Neither calculated nor measured, every value below is a machine-learned model's estimate of what the named method would find. Some random noise has been added.

Using ML-HSE06, we find that the interstitial binding energy (relative to the existing neutral cluster and a distant neutral interstitial, positive if bound) for a single Ti interstitial attached to the dopant-decorated vacancy In3V in silicon is about 1.42 eV.
For the pair binding energy (neutral charge states, negative if unbound) of the As-on-Ge substitution as a nearest neighbour of substitutional Cd on the Ge site in SiGe, ordered as zinc blende (the real alloy is random), ML-HSE06 yields 1.4 eV.
Going by ML-HSE06, the pair binding energy for the Pd interstitial with Sn on the Ga sublattice as its nearest neighbour in zinc-blende GaAs (remark: all defects neutral) should be about 0.5 eV.
System: a single Be atom replacing Si at the interface that Si(111) forms with Ru (remark: an idealized interface); functional: ML-r2SCAN; interfacial segregation energy: -2.0 eV.
Note that the ML-r2SCAN interfacial work of separation (both surfaces relaxed, impurity retained by the one that binds it more strongly) for an interface holding H impurities at 6.8e14 cm⁻² between Na(110) and Ru-ended caesium chloride-type RuSi(111) (remark: not checked against measurements) is about 1.9 J/m².
